Estimates for ideal, clean interfaces

- P63/mmc Hf(0001) on R-3m RbNdS2(10-14): surrogate r²SCAN+rVV10 (remark: this method failed a lab check: work of separation) work of separation 1.24 J/m²
- Fm-3m KBr(100) on I-43d Sc4C3(100): surrogate r²SCAN+rVV10 work of separation 0.59 J/m²
- cubic VIr3(110)/cubic SrMg(100): surrogate r²SCAN+rVV10 work of separation 3.63 J/m²
- tetragonal NbAs(001)/cubic MgAg(111): surrogate r²SCAN+rVV10 work of separation 3.04 J/m²
- trigonal Ti2O(01-11)/cubic Cu(111): surrogate r²SCAN+rVV10 work of separation 3.14 J/m²
- orthorhombic BaPd(010)/rhombohedral Ti2O3(11-20): surrogate r²SCAN+rVV10 work of separation 0.89 J/m²
- Cu(001) on Ti-ended Ti2SC(0001) (211 MAX structure): surrogate r²SCAN+rVV10 (remark: this method has passed no lab check, and failed one on pairs that react) work of separation 3.94 J/m²
- cubic HfN(100)/tetragonal Ca4As2O(001): surrogate r²SCAN+rVV10 (remark: this method failed a lab check: work of separation) work of separation 0.87 J/m²
- cubic V3Si(110)/rhombohedral AgScO2(01-12): surrogate r²SCAN+rVV10 (remark: this method failed a lab check: work of separation) work of separation 3.01 J/m²
- orthorhombic Ir3Si4(100)/hexagonal LaGa2(0001): surrogate r²SCAN+rVV10 work of separation 3.02 J/m²
- Cmcm FeAl6(001) on P4132 Ta3Al2C(110): surrogate r²SCAN+rVV10 work of separation 3.85 J/m²
- cubic HoHg(110)/rhombohedral NdAlO3(11-20): surrogate r²SCAN+rVV10 (remark: this method failed a lab check: work of separation) work of separation 1.95 J/m²
- hexagonal Lu(10-11)/monoclinic BaBiO3(111): surrogate r²SCAN+rVV10 (remark: this method failed a lab check: work of separation) work of separation 5.36 J/m²
- tetragonal NdOCl(001)/rhombohedral LaCuO2(01-12): surrogate r²SCAN+rVV10 work of separation 0.65 J/m²
- Pt3Sn(111) coating on TaN-terminated Ta2N(11−21): surrogate r²SCAN+rVV10 (remark: this method has passed no lab check, and failed one on pairs that react) work of separation 3.94 J/m²
- P6/mmm YCo5(10-10) on Pm-3m TbMg(110): surrogate r²SCAN+rVV10 work of separation 3.26 J/m²
- orthorhombic Co2Si(100)/orthorhombic PdSi(011): surrogate r²SCAN+rVV10 work of separation 3.96 J/m²
- hexagonal ThIr5(10-10)/tetragonal Ta3B2(111): surrogate r²SCAN+rVV10 work of separation 6.12 J/m²
- R-3m La2GeI2(0001) on R-3m NaLuS2(10-14): surrogate r²SCAN+rVV10 work of separation 0.26 J/m²
- Au(001) coating on brookite-type TiO2(001): surrogate r²SCAN+rVV10 (remark: this method failed a lab check: a work of adhesion's change between two substrates) work of separation 0.65 J/m²
- TiSi2(111) [Fddd]/cubic CoGa(110): surrogate r²SCAN+rVV10 work of separation 2.89 J/m²
- rhombohedral Sb(0001)/orthorhombic SiSe2(100): surrogate r²SCAN+rVV10 (remark: this method failed a lab check: work of separation) work of separation 0.18 J/m²
- P6/mmm TiB2(10-11) on Pnma GeSe(100): surrogate r²SCAN+rVV10 (remark: this method failed a lab check: work of separation) work of separation 1.39 J/m²
- cubic Sc3InN(100)/cubic Pt(100): surrogate r²SCAN+rVV10 work of separation 5.1 J/m²
- trigonal Ti6O(0001)/tetragonal Ta2Si(112): surrogate r²SCAN+rVV10 work of separation 4.93 J/m²
- cubic NiMnSb(111)/cubic NdZn(100): surrogate r²SCAN+rVV10 work of separation 2.64 J/m²
- P63mc ZnO(10-10) on P2/c Lu2WO6(001): surrogate r²SCAN+rVV10 work of separation 2.15 J/m²
- hexagonal Ti2GaN(0001)/tetragonal In(001): surrogate r²SCAN+rVV10 work of separation 3.06 J/m²
- cubic SrPd2(100)/cubic VTc(110): surrogate r²SCAN+rVV10 work of separation 3.06 J/m²
- orthorhombic Zr2Se(010)/orthorhombic Pd7Se4(110): surrogate r²SCAN+rVV10 work of separation 3.18 J/m²
- cubic LaMg2(100)/orthorhombic Zn2SnO4(010) [spinel (110)]: surrogate r²SCAN+rVV10 (remark: this method failed a lab check: work of separation) work of separation 3.99 J/m²
- Cmcm TiSi2(010) on P4/nmm CuMnAs(100): surrogate r²SCAN+rVV10 work of separation 2.55 J/m²